ML-r2SCAN+rVV10 predicts that Al2CCl2 [R-3m] (at 300 K) has a κ_lat without phonon-isotope scattering of 30 W m⁻¹ K⁻¹.